According to ML-r2SCAN, BaCa7Ir4O16 in Imma has an enthalpy of formation of -2.25 eV/atom.